ML estimates for materials that may not exist.

Y8NSe3S3 [Cccm] by ML-r2SCAN → ε_2 at 633 nm 9.9